Estimated by a model fitted to DFT

| formula | theory | remark | work of separation [J m⁻²] |
|---|---|---|---|
| cubic GeTe (111) on top of rhombohedral Bi2GeTe4 (0001) | ML-estimated r2SCAN+rVV10 | - | 0.44 |
| bcc Nb (110) on top of tetragonal Ta5Ge3 (110) | ML-estimated r2SCAN+rVV10 | - | 4.39 |
| Ir (111) in contact with HfGeO4 (112) | ML-estimated r2SCAN+rVV10 | this method failed a lab check: a work of adhesion's change between two substrates | 1.78 |
| hexagonal Hf (10-11) on top of hexagonal Co (10-10) | ML-estimated r2SCAN+rVV10 | - | 4.48 |
| WC-type MoP (10-11) on top of hexagonal MgB2 (0001) | ML-estimated r2SCAN+rVV10 | - | 4.28 |
| cubic ZrB12 (110) on top of trigonal BaMg2As2 (10-11) | ML-estimated r2SCAN+rVV10 | this method failed a lab check: work of separation | 1.69 |
| P63/mmc Ti2GaC(10-10) on Pnma YAlO3(001) | ML-estimated r2SCAN+rVV10 | this method failed a lab check: work of separation | 1.54 |
| Im-3m Mo(110) on Pm-3m TbZn(111) | ML-estimated r2SCAN+rVV10 | - | 3.48 |